Estimated by a model fitted to DFT

hexagonal Zr$_5$Si$_3$(10$\bar{1}$0)/α-Ti$_3$AlC$_2$(0001) junction; ML-predicted r2SCAN+rVV10; separation work 4.06 J/m2
hexagonal YGa$_2$(10$\bar{1}$1)/cubic RuAl(110) junction; ML-predicted r2SCAN+rVV10; separation work 3.1 J/m2
Pm-3m YPd3(110) on Fddd Ag2SO4(011); ML-predicted r2SCAN+rVV10 (remark: this method failed a lab check: work of separation); separation work 2.63 J/m2
Fddd TiGe2(001) on P63/mmc Ru(10-11); ML-predicted r2SCAN+rVV10; separation work 4.84 J/m2
monoclinic Ta$_2$Se$_3$(10$\bar{1}$)/tetragonal Nb$_4$O$_5$(100) junction; ML-predicted r2SCAN+rVV10; separation work 1.58 J/m2
full-Heusler Co$_2$FeAl(110)/orthorhombic PrScO$_3$(100) junction; ML-predicted r2SCAN+rVV10 (remark: this method failed a lab check: work of separation); separation work 1.76 J/m2
cubic YSe(100)/tetragonal GeO$_2$(100) junction; ML-predicted r2SCAN+rVV10 (remark: this method failed a lab check: work of separation); separation work 2.31 J/m2
cubic ZnS(110)/monoclinic BaBiO$_3$(010) junction; ML-predicted r2SCAN+rVV10; separation work 0.87 J/m2
orthorhombic HfSi(110)/zinc-blende AgI(110) junction; ML-predicted r2SCAN+rVV10 (remark: this method failed a lab check: work of separation); separation work 1.13 J/m2
monoclinic TaAs$_2$(20$\bar{1}$)/hexagonal CrSb(10$\bar{1}$0) junction; ML-predicted r2SCAN+rVV10; separation work 1.41 J/m2
R-3 Y6WO12(11-20) on Fm-3m KBr(100); ML-predicted r2SCAN+rVV10; separation work 0.69 J/m2
cubic AlP(110)/tetragonal BaTiO$_3$(100) junction; ML-predicted r2SCAN+rVV10; separation work 1.18 J/m2
tetragonal CdSnP$_2$(100)/rhombohedral BaTiO$_3$(11$\bar{2}$0) junction; ML-predicted r2SCAN+rVV10; separation work 0.66 J/m2
tetragonal TiAl$_3$(101)/hexagonal AlN(10$\bar{1}$0) junction; ML-predicted r2SCAN+rVV10 (remark: this method failed a lab check: work of separation); separation work 2.18 J/m2
Y(0001) on WC-ended W2C(110) (ζ-Fe2N structure); ML-predicted r2SCAN+rVV10 (remark: this method has passed no lab check, and failed one on pairs that react); ideal work of separation (W$_{sep}$) 4.05 J/m2
La(001) on ZnWO4(010) (wolframite structure); ML-predicted r2SCAN+rVV10 (remark: this method failed a lab check: a work of adhesion's change between two substrates); ideal work of separation (W$_{sep}$) 1.9 J/m2
Mg(0001) on SrMoO4(001) (scheelite structure); ML-predicted r2SCAN+rVV10 (remark: this method failed a lab check: a work of adhesion's change between two substrates); ideal work of separation (W$_{sep}$) 0.54 J/m2
CuAu-I-type MnPt(110)/orthorhombic BiTi$_8$O$_7$(010) junction; ML-predicted r2SCAN+rVV10; separation work 2.43 J/m2
hexagonal Co(0001)/tetragonal TiGa$_3$(001) junction; ML-predicted r2SCAN+rVV10; separation work 4.07 J/m2
orthorhombic YSi(010)/tetragonal MnO$_2$(100) junction; ML-predicted r2SCAN+rVV10 (remark: this method failed a lab check: work of separation); separation work 3.42 J/m2
cubic Laves phase PrMg$_2$(111)/cubic Ca(110) junction; ML-predicted r2SCAN+rVV10; separation work 1.32 J/m2
P63/mmc AuSn(10-11) on C2/m Ni3Sn4(100); ML-predicted r2SCAN+rVV10; separation work 2.2 J/m2
Fm-3m LaH2(110) on Fm-3m NaCl(100); ML-predicted r2SCAN+rVV10 (remark: this method failed a lab check: work of separation); separation work 0.53 J/m2
rhombohedral LiRhO$_2$(0001)/cubic CeO$_2$(110) junction; ML-predicted r2SCAN+rVV10; separation work 1.64 J/m2
orthorhombic Cu$_2$SnTe$_3$(101)/A15 Nb$_3$Te(111) junction; ML-predicted r2SCAN+rVV10; separation work 2.79 J/m2
cubic Co$_2$MnGa(100)/cubic NaF(100) junction; ML-predicted r2SCAN+rVV10 (remark: this method failed a lab check: work of separation); separation work 0.49 J/m2
orthorhombic perovskite KNbO$_3$(100)/cubic PbTiO$_3$(100) junction; ML-predicted r2SCAN+rVV10; separation work 1.09 J/m2
NaCl-type TbAs(100)/fcc Cu(111) junction; ML-predicted r2SCAN+rVV10; separation work 1.85 J/m2
orthorhombic Cr$_3$C$_2$(001)/NaCl-type HoN(100) junction; ML-predicted r2SCAN+rVV10 (remark: this method failed a lab check: work of separation); separation work 2.72 J/m2
Mg(0001) bonded to Ta-ended tungsten carbide-structured TaN(10$\bar{1}$1); ML-predicted r2SCAN+rVV10 (remark: this method has passed no lab check, and failed one on pairs that react); ideal work of separation (W$_{sep}$) 2.61 J/m2
zircon GdVO$_4$(100)/scheelite ZrGeO$_4$(112) junction; ML-predicted r2SCAN+rVV10; separation work 1.84 J/m2
Fm-3m Au(111) on Pnma CuSbS2(100); ML-predicted r2SCAN+rVV10 (remark: this method failed a lab check: work of separation); separation work 1.01 J/m2